A fitted model's guesses for materials that may not exist:

Q: What does ML-HSE06 hybrid DFT give for La2MnGaO6 (0 1 0) (P21/c) (from the bulk band edges)?
A: The valence band maximum below the vacuum level is 5.8 eV.

Task: estimate the ML-r2SCAN meta-GGA result for a-Ge0.88Mg0.07La0.05O1.9 (remark: a learned potential made the glass).
Answer: formation energy -2.2 eV atom⁻¹

Task: estimate the ML-r2SCAN+rVV10 result for the HgCdTe2 (100) [zincblende (110)]/YAlO3 (001) interface (remark: this method failed a lab check).
Answer: work per unit area to separate the interface into two free surfaces 0.6 J m⁻²

Task: estimate the ML-r2SCAN with hybrid band edges result for amorphous Ga0.6Pr0.4O1.5 on 4H-SiC (remark: a learned potential made the glass; this method failed a lab check; 4f levels left out).
Answer: conduction band offset of the insulator with respect to the semiconductor -0.3 eV